Surrogate-model predictions

Formula & Method & Remark & Work of separation [J/m²] \\
\hline
Pm-3m ZrRh3(100) on Fm-3m TaN(100) & estimated r2SCAN+rVV10 & - & 4 \\
Pb(001)/WSi2(101) interface & estimated r2SCAN+rVV10 & this method has passed no lab check, and failed one on pairs that react & 1.4 \\
Ti3AlN(100)/LaSe(100) junction & estimated r2SCAN+rVV10 & - & 2 \\
P-6m2 MoP(10-10) on R-3m Bi2Te3(0001) & estimated r2SCAN+rVV10 & this method failed a lab check: work of separation & 0.5 \\
WSi2(101)/MgB4(001) junction & estimated r2SCAN+rVV10 & this method failed a lab check: work of separation & 3 \\
Mo2GaC(0001)/BaH2(001) junction & estimated r2SCAN+rVV10 & this method failed a lab check: work of separation & 2 \\
Mo2C(010)/Yb(110) junction & estimated r2SCAN+rVV10 & - & 2.7 \\
Er(0001)/FeGa3(101) junction & estimated r2SCAN+rVV10 & this method failed a lab check: work of separation & 3.2 \\
P41212 TeO2(100) on I41/a HfGeO4(001) & estimated r2SCAN+rVV10 & - & 0.4 \\
Au(110)/Nb4O5(100) junction & estimated r2SCAN+rVV10 & - & 2.9 \\
Hf2S(0001)/NdB6(111) junction & estimated r2SCAN+rVV10 & - & 3.4 \\
Ru5Si3(110)/Fe3Al(110) junction & estimated r2SCAN+rVV10 & - & 4.9 \\
TiC(100)/PbClF(001) junction & estimated r2SCAN+rVV10 & this method failed a lab check: work of separation & 0.3 \\
NbP(103)/MoC(10-10) junction & estimated r2SCAN+rVV10 & - & 3 \\
Nb5Ge3(110)/hexagonal YSi2(10-11) junction & estimated r2SCAN+rVV10 & - & 3 \\
W2C(010)/HfRu(111) junction & estimated r2SCAN+rVV10 & - & 5.1 \\
PbClF(001)/RuSe2(100) junction & estimated r2SCAN+rVV10 & - & 0.9 \\
Sr3V2O8(0001)/KO(111) junction & estimated r2SCAN+rVV10 & - & 0.6 \\
HgIn(11-20)/Ru(0001) junction & estimated r2SCAN+rVV10 & - & 2.6 \\
P4/mbm V3B2(201) on C2/m CuAl(001) & estimated r2SCAN+rVV10 & - & 3.7 \\
P4/mmm NbIr(110) on Pbca PdS2(001) & estimated r2SCAN+rVV10 & this method failed a lab check: work of separation & 2.6 \\
Si(111)/Sc2O2S(0001) junction & estimated r2SCAN+rVV10 & - & 1 \\
P63mc CdBr2(0001) on Pn-3m Ag2O(100) & estimated r2SCAN+rVV10 & - & 0.5 \\
Fm-3m CaTe(100) on F-43m AlSb(110) & estimated r2SCAN+rVV10 & - & 0.3 \\
Pnma NiGe(001) on Pbcm PbO(100) & estimated r2SCAN+rVV10 & this method failed a lab check: work of separation & 0.5 \\
Fm-3m Pt(100) on P6/mmm YbSi2(11-20) & estimated r2SCAN+rVV10 & - & 4.2 \\
Cr2O3(10-11)/BaTiF6(01-12) junction & estimated r2SCAN+rVV10 & - & 0.9 \\
LaCd(110)/LaMg(100) junction & estimated r2SCAN+rVV10 & - & 1.5 \\
B6O(10-11)/KF(100) junction & estimated r2SCAN+rVV10 & - & 0.9 \\
ThNi2(10-11)/PbI2(0001) [4H polytype] junction & estimated r2SCAN+rVV10 & this method failed a lab check: work of separation & 0.8 \\
P4/mmm CuAu(110) on C2/m Ni3Sn4(20-1) & estimated r2SCAN+rVV10 & - & 2.2 \\
TmTl(110)/PdCoO2(01-12) junction & estimated r2SCAN+rVV10 & - & 3 \\